Crystal & Space group & System & Functional & Remark & Ionization energy [eV] \\
\hline
BaSi2-type strontium digermanide & - & (001)-oriented surface, from the bulk band edges & ML-r²SCAN & - & 3.22 \\
Ac₃Al₅O₁₂ & Ia3̄d & (100)-oriented surface, from the bulk band edges & ML-HSE & - & 6.37 \\
Ca2Co(ScO3)2 & C2/m & (001) surface, from the bulk band edges & ML-r²SCAN+U & - & 3.86 \\
NdNiSb & F-43m & (311) surface, from the bulk band edges & ML-HSE & 4f levels left out & 3.58 \\
SrCa2CdO4 & Cmmm & (010) surface, from the bulk band edges & ML-r²SCAN+rVV10 & - & 4.33 \\
CsBr₄ & P2₁/c & (001)-oriented surface, from the bulk band edges & ML-r²SCAN+rVV10 & - & 6.26 \\
barium cadmium niobate & P3̄m1 & (101̄2)-oriented surface, from the bulk band edges & ML-HSE & - & 6.75 \\
HgZnSeS & I2₁2₁2₁ & (001)-oriented surface, from the bulk band edges & ML-r²SCAN & - & 5.62 \\
tantalum pentoxide & C2 & (001)-oriented surface, from the bulk band edges & ML-r²SCAN & - & 8.96 \\
EuMnAsO₅ & P1̄ & (100)-oriented surface, from the bulk band edges & ML-r²SCAN+U & - & 4.62 \\
Cd₆PrRh(BO₃)₆ & R3̄ & (101̄1)-oriented surface, from the bulk band edges & ML-r²SCAN & 4f levels left out & 5.98 \\
K₆Ir₂O₉ & P2₁/c & (101)-oriented surface, from the bulk band edges & ML-r²SCAN & - & 3.59 \\
La₄H₁₂C₁₂N₂O₅ & P3̄m1 & (011̄1)-oriented surface, from the bulk band edges & ML-HSE & - & 6.31 \\
Ba₂SrSb₂ & P2₁/c & (100)-oriented surface, from the bulk band edges & ML-r²SCAN+rVV10 & - & 3.57 \\
RaMn2As2 & I4/mmm & (101) surface, from the bulk band edges & ML-HSE & - & 4.39 \\
RaCaO₂ & R3̄m & (101̄7)-oriented surface, from the bulk band edges & ML-HSE & - & 3.52 \\
CsTmZnTe3 & Cmcm & (001) surface, from the bulk band edges & ML-HSE & 4f levels left out & 4.71 \\
Cd3ZnS4 & C2221 & (010) surface, from the bulk band edges & ML-r²SCAN+rVV10 & - & 6.31 \\
Hg₅O₂(AsO₄)₂ & I4₁/acd & (001)-oriented surface, from the bulk band edges & ML-r²SCAN & - & 6.73 \\
Tl₃V₂PtO₉ & P1̄ & (011)-oriented surface, from the bulk band edges & ML-HSE & - & 6.39 \\
MgAl10O16 & Cm & (010) surface, from the bulk band edges & ML-HSE & - & 8.04 \\
copper(I) phosphate & P4̄3n & (100)-oriented surface, from the bulk band edges & ML-HSE & - & 5.91 \\
Na₂WCl₆ & C2/m & (110)-oriented surface, from the bulk band edges & ML-r²SCAN+U+rVV10 & - & 6.53 \\
CsPF₄ & Pbam & (201)-oriented surface, from the bulk band edges & ML-r²SCAN & - & 6.47 \\
SeS2 & P21 & (10-1) surface, from the bulk band edges & ML-HSE & - & 6.07 \\
Cs2RbSnSb2F11 & P2 & (100) surface, from the bulk band edges & ML-HSE & - & 6.07 \\
Cu₂ZnO₃ & Pmmn & (001)-oriented surface, from the bulk band edges & ML-HSE & - & 5.15 \\
CaZrNb₂O₈ & P3̄m1 & (101̄2)-oriented surface, from the bulk band edges & ML-r²SCAN & - & 7.91 \\
CsRhF4 & P-1 & (001) surface, from the bulk band edges & ML-r²SCAN & - & 5.00 \\
KZnGaF₆ & Imma & (001)-oriented surface, from the bulk band edges & ML-r²SCAN & - & 7.36 \\
La₂Mo₄O₁₁ & Fmm2 & (131)-oriented surface, from the bulk band edges & ML-r²SCAN & - & 4.81 \\
MgGa4O7 & C2/c & (40-1) surface, from the bulk band edges & ML-HSE & - & 8.71 \\